These calculated values have been blurred a little, so none is exact

- HfZrO$_4$ (space group No. 7), W$_\text{Hf}$-Y$_\text{Hf}$ complex, atomically ordered alloy: approximate hybrid DFT (HSE06) ε(-/2-) − E$_v$ 5.31 eV
- beta-Si$_3$N$_4$, Al$_\text{Si}$-Hf$_\text{Si}$ complex: approximate hybrid DFT (HSE06) (remark: some electrons of Al_Si–Hf_Si(-2) may be the host's own; some electrons of Al_Si–Hf_Si(-3) may be the host's own) ε(2-/3-) − E$_v$ 5.26 eV
- hexagonal La$_2$O$_3$, V$_\text{O}$ defect: approximate hybrid DFT (HSE06) ε(0/2-) − E$_v$ 5.05 eV
- alpha-Al2O3 (space group R-3c), Al vacancy: approximate hybrid DFT (HSE06) (remark: v_Al can rearrange into a lower defect) ε(-/2-) − E$_v$ 1.45 eV
- AlN, H$_\text{i}$ defect: approximate hybrid DFT (HSE06) ε(+/-) − E$_v$ 3.23 eV
- argutite (GeO$_2$), F$_\text{O}$-V$_\text{Ge}$ complex: approximate hybrid DFT (HSE06) (remark: the host may rearrange around F_O–v_Ge(0); F_O–v_Ge can rearrange into a lower defect) ε(0/2-) − E$_v$ 1.44 eV
- beta-SiC, B$_\text{C}$-H$_\text{i}$ complex: approximate hybrid DFT (HSE06) ε(+/0) − E$_v$ -0.16 eV
- h-BN (space group P63/mmc), Al on B's site next to a vacancy of B: approximate hybrid DFT (HSE06) (remark: Al_B–v_B(-2) has rearranged away from the named sites) ε(-/2-) − E$_v$ 3.2 eV
- monoclinic HfO$_2$, Sn$_\text{Hf}$-N$_\text{i}$ complex: approximate hybrid DFT (HSE06) (remark: Sn_Hf–N_i(+5) may not be converged) ε(5+/3+) − E$_v$ 0.48 eV
- C (space group Fd-3m), O on C's site next to O on C's site: approximate hybrid DFT (HSE06) ε(-/2-) − E$_v$ 4.07 eV
- beta-Ga$_2$O$_3$ (space group No. 12), Li$_\text{Ga}$-Li$_\text{Ga}$ complex: approximate hybrid DFT (HSE06) ε(-/3-) − E$_v$ 1.77 eV
- monoclinic ZrO$_2$, La$_\text{Zr}$ defect: approximate hybrid DFT (HSE06) (remark: the host may rearrange around La_Zr(+1)) ε(+/0) − E$_v$ 0.2 eV
- zinc-blende SiGe, P$_\text{Si}$-Sb$_\text{Si}$ complex, atomically ordered alloy: approximate hybrid DFT (HSE06) ε(2+/+) − E$_v$ 0.56 eV
- cubic Y2O3 (space group Ia-3), F on O's site next to N on O's site: approximate hybrid DFT (HSE06) ε(+/0) − E$_v$ 1.5 eV
- CdTe, As$_\text{Te}$-Cl$_\text{Te}$ complex: approximate hybrid DFT (HSE06) (remark: the host may rearrange around As_Te–Cl_Te(+2)) ε(2+/0) − E$_v$ 0.13 eV
- rutile SnO2 (space group P42/mnm), N on O's site next to Ta on Sn's site: approximate hybrid DFT (HSE06) (remark: N_O–Ta_Sn(+6) may not be converged; the host may rearrange around N_O–Ta_Sn(+6)) ε(6+/+) − E$_v$ 0.56 eV
- α-CaF$_2$, Y$_\text{Ca}$-H$_\text{i}$ complex: approximate hybrid DFT (HSE06) (remark: the host may rearrange around Y_Ca–H_i(-1)) ε(0/-) − E$_v$ 8.52 eV
- ZrSiO4 (space group I41/amd), P on Si's site next to P on Si's site: approximate hybrid DFT (HSE06) (remark: some electrons of P_Si–P_Si(-4) may be the host's own; P_Si–P_Si(-4) may not be converged) ε(2-/4-) − E$_v$ 6.68 eV
- InGaZnO4 (space group P2/m), Ga on Zn's site next to a vacancy of In, an ordered alloy: approximate hybrid DFT (HSE06) (remark: Ga_Zn–v_In can rearrange into a lower defect) ε(-/2-) − E$_v$ 1.57 eV
- wurtzite BeO, F$_\text{O}$-Li$_\text{Be}$ complex: approximate hybrid DFT (HSE06) ε(0/2-) − E$_v$ 8.72 eV
- low quartz (SiO$_2$), Hf$_\text{Si}$-Zr$_\text{Si}$ complex: approximate hybrid DFT (HSE06) ε(0/-) − E$_v$ 7.34 eV
- Si, Ga$_\text{Si}$-Se$_\text{Si}$ complex: approximate hybrid DFT (HSE06) (remark: at or just beyond a band edge in HSE06) ε(0/-) − E$_v$ 1.79 eV
- GaN, Zn$_\text{Ga}$-V$_\text{N}$ complex: approximate hybrid DFT (HSE06) ε(2+/0) − E$_v$ 1.24 eV
- rhombohedral LaAlO$_3$ (space group No. 167), Ca$_\text{La}$-N$_\text{O}$ complex: approximate hybrid DFT (HSE06) ε(4+/3+) − E$_v$ 0.73 eV